Surrogate-model predictions

According to ML-HSE06 hybrid DFT, Lu on Al's site next to Na on Al's site in wurtzite AlN in P63mc (remark: shallow levels aren't counted) has a transition level below conduction band (-1/-2) of 3.84 eV.

According to ML-estimated HSE06 hybrid DFT, the indium-chlorine pair (In_{Si}–Cl_{C}) in 4H-silicon carbide (remark: shallow levels aren't counted) has a transition level below conduction band (+1/0) of 0.62 eV.